Estimated by a model fitted to DFT

According to ML-predicted r²SCAN+rVV10, P4/nmm AgLaOS(102) on R-3m BaTiF6(11-20) has an ideal work of separation (W_sep) of 0.66 J/m^2.
According to ML-predicted r²SCAN+rVV10, I4/mmm TiGa3(112) on C2/m NbTe2(10-1) has an ideal work of separation (W_sep) of 0.89 J/m^2.
According to ML-predicted r²SCAN+rVV10, Immm Nb3B4(001) on Pmn21 Ag3PS4(100) (remark: this method failed a lab check: work of separation) has an ideal work of separation (W_sep) of 2.65 J/m^2.
According to ML-predicted r²SCAN+rVV10, Fm-3m Cu(111) on Pm-3m NbIr3(110) has an ideal work of separation (W_sep) of 3.98 J/m^2.
According to ML-predicted r²SCAN+rVV10, Fm-3m CoSi2(110) on P-31m Ta2N(10-10) has an ideal work of separation (W_sep) of 3.63 J/m^2.
According to ML-predicted r²SCAN+rVV10, Pm-3m TmIn3(110) on C2/m Hf2Te(100) has an ideal work of separation (W_sep) of 1.49 J/m^2.
According to ML-predicted r²SCAN+rVV10, I4/mcm Ta2Ni(110) on I4/mcm Mo5Ge3(110) has an ideal work of separation (W_sep) of 4.84 J/m^2.
At the ML-predicted r²SCAN+rVV10 level, Sc(0001) on Mo2C(111) (ζ-Fe2N structure) (remark: this method has passed no lab check, and failed one on pairs that react) shows a separation work of 3.91 J/m^2.
At the ML-predicted r²SCAN+rVV10 level, P6/mmm HfB2(10-11) on Pm-3m CoAl(110) shows an ideal work of separation (W_sep) of 4.13 J/m^2.
At the ML-predicted r²SCAN+rVV10 level, Fd-3m ZnAl2O4(110) on Pnma SrZrO3(001) shows an ideal work of separation (W_sep) of 2.84 J/m^2.
According to ML-predicted r²SCAN+rVV10, P63/mmc Hf(10-11) on Fm-3m Rh2P(100) has an ideal work of separation (W_sep) of 5.65 J/m^2.
According to ML-predicted r²SCAN+rVV10, P-62m Pd2Si(10-10) on R-3m NaRhO2(0001) (remark: this method failed a lab check: work of separation) has an ideal work of separation (W_sep) of 1.05 J/m^2.
According to ML-predicted r²SCAN+rVV10, F-43m NiMnSb(111) on P6_3/mmc Mg(0001) has an ideal work of separation (W_sep) of 1.99 J/m^2.
At the ML-predicted r²SCAN+rVV10 level, Ag(001) on top of VC(110) (remark: this method has passed no lab check, and failed one on pairs that react) shows a separation work of 2.47 J/m^2.
According to ML-predicted r²SCAN+rVV10, Im-3m V(100) on I4/mmm TaNi2(001) has an ideal work of separation (W_sep) of 4.5 J/m^2.
At the ML-predicted r²SCAN+rVV10 level, Im-3m Cs(110) on P6_3mc ZnO(11-20) (remark: this method failed a lab check: work of separation) shows an ideal work of separation (W_sep) of 0.77 J/m^2.
At the ML-predicted r²SCAN+rVV10 level, Ti(0001) on top of NiGe(011) (remark: this method has passed no lab check, and failed one on pairs that react) shows a separation work of 3.8 J/m^2.
At the ML-predicted r²SCAN+rVV10 level, P6_3mc CdSe(11-20) on R-3m TlBiTe2(0001) shows an ideal work of separation (W_sep) of 0.33 J/m^2.
At the ML-predicted r²SCAN+rVV10 level, Imma BaAg2(112) on F-43m ZnTe(110) (remark: this method failed a lab check: work of separation) shows an ideal work of separation (W_sep) of 0.9 J/m^2.
At the ML-predicted r²SCAN+rVV10 level, P4/mmm FeNi(101) on Fddd RuAl2(111) (remark: this method failed a lab check: work of separation) shows an ideal work of separation (W_sep) of 3.11 J/m^2.
At the ML-predicted r²SCAN+rVV10 level, Cmcm ScGe2(010) on P6_3/m Nb3S4(10-10) shows an ideal work of separation (W_sep) of 1.65 J/m^2.
According to ML-predicted r²SCAN+rVV10, Pm-3m ZrRu(110) on P6_3/mmc Co(10-11) has an ideal work of separation (W_sep) of 4.42 J/m^2.
At the ML-predicted r²SCAN+rVV10 level, R-3 Mo3Te4(01-12) on P-6m2 WN(0001) shows an ideal work of separation (W_sep) of 1.75 J/m^2.
At the ML-predicted r²SCAN+rVV10 level, Fm-3m Rh(111) on R-3m RbTbSe2(10-14) (remark: this method failed a lab check: work of separation) shows an ideal work of separation (W_sep) of 1.49 J/m^2.